{"compound": "film of YNi3 on GaN(10-10)", "method": "ML-r2SCAN with HSE06 band edges", "remark": "this method failed a lab check", "φBn [eV]": 1.18}
{"compound": "ordered In0.5Al0.5CrO3", "space_group": "R3, rhombohedral", "method": "ML-r2SCAN+U and HSE06", "optical dielectric constant": 4.39}
{"compound": "NiGe2O5(20-21) slab", "space_group": "P63/mmc, hexagonal", "method": "ML-r2SCAN+U+rVV10", "E_surf [J m⁻²]": 1.17}
{"compound": "InAs/In0.875Al0.125As0.0625P0.9375 on GaSb(001)", "method": "ML-HSE06+SOC", "remark": "this method failed a lab check", "valence band offset of the first layer with respect to the second layer [eV]": 0.22}
{"compound": "Fm-3m VN(100) on R-3m Al4C3(0001), fit 2", "method": "ML-r2SCAN+rVV10", "remark": "this method failed a lab check", "work per unit area to separate the interface into two free surfaces [J m⁻²]": 1.31}
{"compound": "strontium platinum germanide (SrPt3Ge)", "space_group": "P4/nmm, tetragonal", "system": "Sr vacancy hopping, path: the easiest", "method": "ML-r2SCAN on a learned potential's paths", "diffusion energy barrier [eV]": 2.16}
{"compound": "P4/nmm NdSF(001) on I41/amd TiO2(101), fit 2", "method": "ML-r2SCAN+rVV10 with HSE06 band edges", "remark": "4f levels left out", "valence band offset of the film with respect to the substrate [eV]": 1.65}
{"compound": "SrNi3Ag4O6", "space_group": "P-1", "method": "ML-r2SCAN", "mh* [m_e]": 2.10}
{"compound": "VMn2Rh intermetallic", "space_group": "P4/mmm, tetragonal", "system": "(101) facet", "method": "ML-r2SCAN", "E_surf [J m⁻²]": 2.25}
{"compound": "magnesium tantalum oxide (MgTa2O5)", "space_group": "Cmc21, orthorhombic", "method": "ML-r2SCAN", "remark": "without LO-TO splitting", "maximum zone-center phonon frequency (no LO-TO splitting) [1/cm]": 818}
{"compound": "InAs/In0.5625Ga0.4375As0.8125Sb0.1875 on CdSe(001)", "method": "ML-HSE06+SOC", "remark": "this method failed a lab check", "valence band offset of the first layer with respect to the second layer [eV]": -0.24}
{"compound": "Cs2MnBe(CAs)6", "space_group": "Fm-3m, cubic", "method": "ML-HSE06", "estimated electronic band gap [eV]": 1.62}
{"compound": "AlPO4(001) slab", "space_group": "C2221, orthorhombic", "system": "from the bulk band edges", "method": "ML-r2SCAN", "IP [eV]": 9.13}
{"compound": "holmium cobalt germanide (HoCo6Ge6)", "space_group": "P6/mmm, hexagonal", "system": "(10-12) facet", "method": "ML-r2SCAN", "E_surf [J m⁻²]": 1.59}
{"compound": "calcium zinc phosphide (Ca23ZnP16)", "space_group": "P1, triclinic", "system": "(101) facet", "method": "ML-r2SCAN", "E_surf [J m⁻²]": 0.77}
{"compound": "LiMgSn2Ta3WO16", "space_group": "P-421m", "system": "Mn on Li's site", "method": "ML-DD-RSH-CAM", "remark": "further charges may be stable", "(-/0) defect level above the top of the valence band [eV]": 5.11}
{"compound": "LiCd2Zn2AlS6", "space_group": "P1, triclinic", "system": "Fe atom occupying a Zn lattice site", "method": "ML-HSE06", "remark": "further charges may be stable", "(0/+) defect level above the top of the valence band [eV]": 0.85}
{"compound": "W", "space_group": "Pm-3n", "system": "dilute Cr solute", "method": "ML-r2SCAN", "ΔH_sol (elemental solute reference) [eV]": 0.40}
{"compound": "non-crystalline Te65Se27Ge8", "method": "ML-r2SCAN+rVV10", "remark": "a learned potential made the glass", "E [GPa]": 17.8}
{"compound": "Y3MgRhRu2Zn2", "space_group": "Amm2, orthorhombic", "method": "ML-r2SCAN", "unscreened plasma frequency [eV]": 3.01}
{"compound": "Ca3Sc2Zn5Ag4Pb3(10-2) slab", "space_group": "Pm, monoclinic", "method": "ML-r2SCAN", "E_ads(O) from r2SCAN [eV]": -2.15}
{"compound": "Ca2RhAg3 intermetallic", "space_group": "R-3m, rhombohedral", "method": "ML-r2SCAN", "heat of formation [eV per atom]": -0.30}
{"compound": "KNpTeO6", "space_group": "P-31c, trigonal", "method": "ML-r2SCAN", "shear modulus G [GPa]": 24.8}
{"compound": "In0.8125Ga0.1875As/Al0.125Ga0.875As0.875Sb0.125 on GaAs(001)", "method": "ML-HSE06+SOC", "remark": "this method failed a lab check", "conduction band offset of the second layer with respect to the first layer [eV]": 0.63}
{"compound": "non-crystalline Te35As34Si31", "method": "ML-r2SCAN+rVV10", "remark": "a learned potential made the glass", "E_form [eV per atom]": 0.06}
{"compound": "FeGa15Si8Te8", "space_group": "C2, monoclinic", "method": "ML-r2SCAN+rVV10", "mh* [m_e]": 0.79}
{"compound": "Os(0001) deposited on TiC(110) (rock salt structure)", "method": "ML-r2SCAN+rVV10", "remark": "this method failed a lab check", "reversible work per unit area to separate the interface into two free surfaces [J m⁻²]": 5.47}
{"compound": "amorphous Al83Cu17 oxynitride with 49% N", "method": "ML-r2SCAN+rVV10", "remark": "a learned potential made the glass", "E [GPa]": 181}
{"compound": "NaCe3Ge2SeO7", "space_group": "C2", "system": "at 300 K", "method": "ML-r2SCAN", "lattice thermal conductivity without isotope scattering [W m-1 K-1]": 1.73}
{"compound": "RhPdGa intermetallic", "space_group": "Pnma, orthorhombic", "system": "neutral vacancy on the Rh sublattice, Rh-rich", "method": "ML-r2SCAN", "E_form [eV]": 0.99}
{"compound": "bixbyite Ga2O3", "system": "Ga diffusing interstitially, ion charge: 3, path: the easiest", "method": "ML-r2SCAN on a learned potential's paths", "diffusion energy barrier [eV]": 1.25}
{"compound": "ordered Ba0.25Sr0.75O", "space_group": "Cmmm, orthorhombic", "system": "Li atom occupying a Sr lattice site", "method": "ML-r2SCAN with HSE06 band edges", "remark": "further charges may be stable", "(0/+) defect level above the top of the valence band [eV]": 0.38}